Machine-learning estimates, not calculations

| Compound | Functional | Remark | Interface separation energy [J/m^2] |
|---|---|---|---|
| hexagonal NiAs(10-11)/trigonal BaSb2O6(11-20) junction | ML-r2SCAN+rVV10 | this method failed a lab check: work of separation | 1.16 |
| Pm-3n Nb3Te(111) on P42/nmc ZrO2(101) | ML-r2SCAN+rVV10 | this method failed a lab check: work of separation | 1.82 |